Estimates for ideal, clean interfaces

the cubic TiIr₃(111)/hexagonal La₁₀Si₈O₃(101̄0) interface was studied in ML-r2SCAN+rVV10, where its work of separation equals 3.46 J m-2.

I41/amd ScPO4(110) on Ibam SiS2(100) was studied in ML-r2SCAN+rVV10, where its work of separation equals 0.15 J m-2.

the hexagonal TaB₂(101̄2)/fcc Rh(110) interface was studied in ML-r2SCAN+rVV10, where its work of separation equals 5.01 J m-2.

the tetragonal Zr₂Si(211)/hexagonal Zn(101̄0) interface was studied in ML-r2SCAN+rVV10, where its work of separation equals 2.62 J m-2.

Within ML-r2SCAN+rVV10, the Heusler Co₂MnSn(110)/cubic CaS(100) interface (remark: this method failed a lab check: work of separation) is found to have a work of separation of 0.87 J m-2.

Within ML-r2SCAN+rVV10, the rhombohedral LiPb(112̄0)/tetragonal Nb₃Si(100) interface is found to have a work of separation of 2.09 J m-2.

Within ML-r2SCAN+rVV10, Y(0001) in contact with graphite-type C(0001) (remark: this method failed its lab check) is found to have a work of separation of 1 J m-2.

Within ML-r2SCAN+rVV10, the rhombohedral SrSn₂As₂(0001)/pyrochlore Bi₂Ru₂O₇(111) interface is found to have a work of separation of 1.01 J m-2.

the hexagonal ScB₂(112̄0)/orthorhombic Co₂Si(001) interface was studied in ML-r2SCAN+rVV10, where its work of separation equals 3.77 J m-2.

Within ML-r2SCAN+rVV10, the rock-salt HoS(100)/hexagonal HfB₂(0001) interface is found to have a work of separation of 2.47 J m-2.

the cubic CoAl(110)/oP₁₀-CrB₄(001) interface was studied in ML-r2SCAN+rVV10, where its work of separation equals 4.22 J m-2.

R-3m RbSmS2(10-14) on Fm-3m SrF2(110) was studied in ML-r2SCAN+rVV10, where its work of separation equals 0.73 J m-2.

Within ML-r2SCAN+rVV10, the α-Ti₃SiC₂(0001)/cubic ZrB₁₂(100) interface is found to have a work of separation of 5 J m-2.

the CsCl-type TbZn(100)/L12 Ni₃Si(111) interface was studied in ML-r2SCAN+rVV10, where its work of separation equals 3.56 J m-2.

Within ML-r2SCAN+rVV10, the cubic Pd₃Sn(100)/orthorhombic SnS(100) interface (remark: this method failed a lab check: work of separation) is found to have a work of separation of 1.73 J m-2.

Within ML-r2SCAN+rVV10, the TiSi₂(010) (Cmcm)/cubic RbBr(100) interface (remark: this method failed a lab check: work of separation) is found to have a work of separation of 0.51 J m-2.

Within ML-r2SCAN+rVV10, the hexagonal Mg(101̄0)/monoclinic BiVO₄(110) interface (remark: this method failed a lab check: work of separation) is found to have a work of separation of 1.59 J m-2.

Within ML-r2SCAN+rVV10, the cubic LuMg(111)/rhombohedral RbDyO₂(0001) interface (remark: this method failed a lab check: work of separation) is found to have a work of separation of 0.24 J m-2.

the NiAs-type RhTe(101̄0)/cubic MgTe₂(110) interface was studied in ML-r2SCAN+rVV10 (remark: this method failed a lab check: work of separation), where its work of separation equals 0.79 J m-2.

R3m RbIO3(11-20) on P42/nmc HgI2(001) was studied in ML-r2SCAN+rVV10, where its work of separation equals 0.22 J m-2.

Within ML-r2SCAN+rVV10, the orthorhombic Y₃Ge₄(001)/hexagonal Ru(101̄0) interface is found to have a work of separation of 3.54 J m-2.

the cubic LaPd₃(110)/cubic Cu₃NbSe₄(110) interface was studied in ML-r2SCAN+rVV10 (remark: this method failed a lab check: work of separation), where its work of separation equals 1.86 J m-2.

Within ML-r2SCAN+rVV10, Tl(0001) in contact with Ta-terminated tungsten carbide-type TaN(101̄1) (remark: this method has passed no lab check, and failed one on pairs that react) is found to have a work of separation of 2.11 J m-2.

Within ML-r2SCAN+rVV10, the hexagonal BaAgSb(101̄0)/tetragonal RbAlF₄(001) interface is found to have a work of separation of 0.38 J m-2.